Estimates, from a fitted model

# ML-estimated bandgap [eV]; ML-estimated total thermal conductivity [W/(m K)]; ML-estimated isotropic shear modulus [GPa]
NdZn₉As₇ = 0.57, 1.88, 36
H3BN2 = 5.74, 5.6, 13
orthorhombic Ta₂H₁₅N₆Br₇ [#63] = 2.95, 1.25, 9
CsN₂O₆ = 4.26, 1.26, 5.8
Zn₀.₉₁Cu₀.₀₉O = 2.95, 12.7, 43
Li₂CdGeSe₄ = 2.20, 2.06, 15
WOS = 1.87, 37.3, 67
Na₂CdSn₃Se₈ = 1.90, 0.80, 11
Cs₁.₉₇Rb₀.₀₃Re₂S₅ = 1.42, 1.03, 10
Cs₀.₉₆Na₀.₀₄K₂Sb = 1.06, 0.54, 7.2
Ni3Se2S5 = 0.44, 3.98, 46
Na3ZnSbS4 [P21/c] = 2.62, 0.91, 15
BaIn2GeS6 = 2.92, 0.82, 19
Sc₃Cu₂Bi₃W₂O₁₇ = 2.16, 1.66, 51
HPb0.8Ba0.2ClO = 3.95, 0.70, 12
CsZrAuS₃ = 1.81, 0.78, 18